Output of a DFT surrogate for real and hypothetical materials

Within ML-r²SCAN + SOC, Bi$_{3}$InS$_{6}$ (Cmc2$_{1}$, No. 36) is found to have a r2SCAN band gap with spin-orbit coupling of 1.10 eV.
Within ML-r²SCAN + SOC, RaIn$_{2}$Te$_{10}$P$_{4}$ (C2/m, No. 12) is found to have a r2SCAN band gap with spin-orbit coupling of 0.65 eV.
Ga6Te5Se (P-1) was studied in ML-r²SCAN + SOC, where its r2SCAN band gap with spin-orbit coupling equals 0.91 eV.
Ba$_{2}$Ag$_{2}$TeSeF$_{2}$ (P4mm, No. 99) was studied in ML-r²SCAN + SOC, where its r2SCAN band gap with spin-orbit coupling equals 1.61 eV.
Within ML-r²SCAN + SOC, Rb$_{3}$Mo$_{2}$Cl$_{9}$ (P6$_{3}$/m, No. 176) is found to have a r2SCAN band gap with spin-orbit coupling of 2.98 eV.
Within ML-r²SCAN + SOC, B2Se4Zn (Pc) is found to have a r2SCAN band gap with spin-orbit coupling of 2.50 eV.
Within ML-r²SCAN + SOC, Na$_{3}$In$_{3}$HfS$_{8}$ (R$\bar{3}$m, No. 166) is found to have a r2SCAN band gap with spin-orbit coupling of 1.94 eV.
Cs$_{2}$FrRhF$_{6}$ (Fm$\bar{3}$m, No. 225) was studied in ML-r²SCAN + SOC, where its r2SCAN band gap with spin-orbit coupling equals 2.72 eV.
Zn2Si2SbAs3 (C2) was studied in ML-r²SCAN + SOC, where its r2SCAN band gap with spin-orbit coupling equals 0.96 eV.
Within ML-r²SCAN + SOC, KRbSn$_{2}$Br$_{6}$ (R3, No. 146) is found to have a r2SCAN band gap with spin-orbit coupling of 1.74 eV.
Within ML-r²SCAN + SOC, CoMn(SO$_{4}$)$_{3}$ (R3c, No. 161) is found to have a r2SCAN band gap with spin-orbit coupling of 0.59 eV.
Ca2SnO4 (I4/mmm) was studied in ML-r²SCAN + SOC, where its r2SCAN band gap with spin-orbit coupling equals 3.49 eV.
Nd$_{2}$TeO$_{6}$ (P2$_{1}$2$_{1}$2$_{1}$, No. 19) was studied in ML-r²SCAN + SOC (remark: 4f levels left out), where its r2SCAN band gap with spin-orbit coupling equals 3.98 eV.
Rb$_{4}$ZnO$_{3}$ (P2$_{1}$/c, No. 14) was studied in ML-r²SCAN + SOC, where its r2SCAN band gap with spin-orbit coupling equals 2.06 eV.
Within ML-r²SCAN + SOC, Na3Li2Al5Se5O25 (P21/c) is found to have a r2SCAN band gap with spin-orbit coupling of 3.96 eV.
Nd$_{2}$O(CN$_{2}$)$_{2}$ (C2/c, No. 15) was studied in ML-r²SCAN + SOC (remark: 4f levels left out), where its r2SCAN band gap with spin-orbit coupling equals 3.77 eV.
Within ML-r²SCAN + SOC, C$_{6}$H$_{5}$FZr$_{4}$S (P2$_{1}$/c, No. 14) is found to have a r2SCAN band gap with spin-orbit coupling of 1.18 eV.
Within ML-r²SCAN + SOC, Ca$_{3}$In$_{2}$(SeO$_{3}$)$_{6}$ (P2$_{1}$/c, No. 14) is found to have a r2SCAN band gap with spin-orbit coupling of 4.33 eV.
Within ML-r²SCAN + SOC, CsAs (P2$_{1}$2$_{1}$2$_{1}$, No. 19) is found to have a r2SCAN band gap with spin-orbit coupling of 0.88 eV.
Within ML-r²SCAN + SOC, NaLaTa$_{2}$O$_{7}$ (P4$_{1}$22, No. 91) is found to have a r2SCAN band gap with spin-orbit coupling of 3.27 eV.
Ca$_{3}$ScTi$_{9}$Pt$_{2}$O$_{24}$ (R3, No. 146) was studied in ML-r²SCAN + SOC, where its r2SCAN band gap with spin-orbit coupling equals 0.54 eV.
C4H8AgFN8 (P-1) was studied in ML-r²SCAN + SOC, where its r2SCAN band gap with spin-orbit coupling equals 3.92 eV.
Within ML-r²SCAN + SOC, Cs$_{5}$Rb$_{2}$Cd$_{3}$Br$_{2}$Cl$_{11}$ (P$\bar{3}$m1, No. 164) is found to have a r2SCAN band gap with spin-orbit coupling of 3.85 eV.
ordered Mg$_{0.25}$Zn$_{0.75}$S (R3c, No. 161) was studied in ML-r²SCAN + SOC, where its r2SCAN band gap with spin-orbit coupling equals 2.91 eV.
Within ML-r²SCAN + SOC, LiGaBr4 (C2/c) is found to have a r2SCAN band gap with spin-orbit coupling of 3.87 eV.
TaAuSn (F$\bar{4}$3m, No. 216) was studied in ML-r²SCAN + SOC, where its r2SCAN band gap with spin-orbit coupling equals 0.48 eV.
Within ML-r²SCAN + SOC, GaBiF$_{6}$ (P312, No. 149) is found to have a r2SCAN band gap with spin-orbit coupling of 4.52 eV.
LiHgAl$_{3}$Si$_{3}$O$_{12}$ (P$\bar{1}$, No. 2) was studied in ML-r²SCAN + SOC, where its r2SCAN band gap with spin-orbit coupling equals 3.30 eV.
Within ML-r²SCAN + SOC, SrAl2Ge2O8 (P21/c) is found to have a r2SCAN band gap with spin-orbit coupling of 4.62 eV.
Within ML-r²SCAN + SOC, BaSi2O2N2 (Cmc21) is found to have a r2SCAN band gap with spin-orbit coupling of 3.81 eV.
Within ML-r²SCAN + SOC, BaSiP$_{2}$ (I4/mcm, No. 140) is found to have a r2SCAN band gap with spin-orbit coupling of 0.69 eV.
CaGa$_{2}$Se$_{2}$S$_{2}$ (R$\bar{3}$m, No. 166) was studied in ML-r²SCAN + SOC, where its r2SCAN band gap with spin-orbit coupling equals 1.73 eV.